Y<sub>2</sub>Pt<sub>4</sub>CuAs<sub>3</sub> (P-4m2, no. 115); ML-r²SCAN; absorption of a small sphere in water (700 to 1350 nm): 7.28 μm²/μm³
SrCaAgNi (Amm2); ML-r²SCAN; absorption of a small sphere in water (700 to 1350 nm): 6.91 μm²/μm³
ZrFe<sub>3</sub>SbN<sub>2</sub> (Pnma, no. 62); ML-r²SCAN; absorption of a small sphere in water (700 to 1350 nm): 4.59 μm²/μm³
Tm<sub>4</sub>Zn<sub>4</sub>Ga<sub>3</sub>Pd (P-31m, no. 162); ML-r²SCAN; absorption of a small sphere in water (700 to 1350 nm): 4.96 μm²/μm³
Cr4Ni15Zn (P4/mmm); ML-r²SCAN; absorption of a small sphere in water (700 to 1350 nm): 3.27 μm²/μm³
CaNbGaCu<sub>2</sub>Ge (P4/mbm, no. 127); ML-r²SCAN; absorption of a small sphere in water (700 to 1350 nm): 5.09 μm²/μm³
YAu<sub>2</sub>In<sub>3</sub> (C2/m, no. 12); ML-r²SCAN; absorption of a small sphere in water (700 to 1350 nm): 3.48 μm²/μm³
BaIrP (P213); ML-r2SCAN+rVV10; absorption of a small sphere in water (700 to 1350 nm): 6.34 μm²/μm³
Mo<sub>3</sub>Bi (P4/nmm, no. 129); ML-r²SCAN; absorption of a small sphere in water (700 to 1350 nm): 3.25 μm²/μm³
SrV<sub>4</sub>N<sub>4</sub> (I4/m, no. 87); ML-r²SCAN; absorption of a small sphere in water (700 to 1350 nm): 5.08 μm²/μm³
Ti<sub>6</sub>CrTe (P-6m2, no. 187); ML-r²SCAN; absorption of a small sphere in water (700 to 1350 nm): 4.08 μm²/μm³
CrMnNi4Sn2 (R-3m); ML-r²SCAN; absorption of a small sphere in water (700 to 1350 nm): 8.13 μm²/μm³
Sn<sub>2</sub>MgRhBi<sub>4</sub> (I-4m2, no. 119); ML-r2SCAN+rVV10; absorption of a small sphere in water (700 to 1350 nm): 3.64 μm²/μm³
Zn6PtMn2 (Immm); ML-r²SCAN; absorption of a small sphere in water (700 to 1350 nm): 4.14 μm²/μm³
La<sub>7</sub>RhSe<sub>4</sub>SCl (P2/m, no. 10); ML-r2SCAN+rVV10; absorption of a small sphere in water (700 to 1350 nm): 15.7 μm²/μm³
TiV<sub>6</sub>Mo<sub>5</sub> (Cmmm, no. 65); ML-r²SCAN; absorption of a small sphere in water (700 to 1350 nm): 3.94 μm²/μm³